Neural-network predictions for real and hypothetical materials (not simulated directly).

We ran ML-r²SCAN on Hf2Zr2B (P31m) and found that its predicted band gap is 0.00 eV.
When a Mo (100) contact to arsenene monolayer is calculated with ML-r²SCAN+rVV10, the unrelaxed work of separation is 4.85 J/m².
When CaHf2WO8 (Cc) is calculated with ML-HSE, the predicted band gap is 4.51 eV.
When the (013) surface of Be2Cr12Sn3B13 (Pmmn) is calculated with ML-RPBE, the adsorption energy of S by RPBE is -1.77 eV.
We ran ML-HSE on AlGaHg2As2P4 (P1) and found that its electronic permittivity is 11.3.
We ran ML-r²SCAN on largely disordered Zr3In on amorphous Al2O3 (remark: a learned potential made the glass; this method failed a lab check) and found that its effective work function is 3.67 eV.
We ran ML-HSE06+SOC on Al0.3125Ga0.6875P0.6875Sb0.3125/AlAs0.5625P0.4375 on GaAs(001) (remark: this method failed a lab check) and found that its hole barrier from the first layer into the second is 0.78 eV.
When a neutral missing Rh atom (V_Rh) in Rh₅Pt₆Ge (Immm) (Rh-rich) is calculated with ML-r²SCAN, the formation energy is 0.61 eV.
We ran ML-r²SCAN on the (101) surface of VO(PO4) (Cc) and found that its surface energy is 0.78 J/m².
When the (010) surface of Cs2SnF4 (Fmm2) is calculated with ML-r²SCAN, the ionization potential is 4.53 eV.
We ran ML-r²SCAN+rVV10 on a neutral missing Te atom (V_Te) in ordered Ga₀.₅Al₀.₅Te₀.₅S₀.₅ (R3m) (Te-rich) and found that its formation energy is 2.47 eV.
When crystalline Cd in contact with a-HfSiO₄ is calculated with ML-r²SCAN (remark: a learned potential made the glass; this method failed a lab check), the effective work function is 4.18 eV.